This document contains no calculations or measurements, only machine-learned estimates of what each named method would give. Some random noise has been added.

Modelling substitutional In on the Si site at the interface of NiGa on SiGe(110) (remark: an idealized interface) with ML-r2SCAN, one finds that the bulk-to-interface segregation energy is -1.1 eV.
ML-r2SCAN puts the segregation energy per dopant atom for the B interstitial in the interfacial region of amorphous CaO/Si(001) (remark: an idealized interface; a learned potential made the glass) at about -2.36 eV.
At the ML-r2SCAN level, the interface segregation energy (lowest-energy interface site minus semiconductor bulk site) for a single Sn atom replacing Ge at an interface site in the NbSi2 (CrSi2 type)/Ge(110) stack (remark: an idealized interface) is about 0.3 eV.
For an extra Ru atom between lattice sites at the buried interface of NiSi-covered SiGe(001) (remark: an idealized interface), the minimum segregation energy (interface minus semiconductor interior, at the most favourable site) at the ML-r2SCAN level of theory is -2.20 eV.
Within ML-r2SCAN, the segregation energy per dopant atom for the ZrVSi (relaxed from COD 9008332)/Si(110) interface with Te at a site normally held by Si (remark: an idealized interface) comes to -2.62 eV.
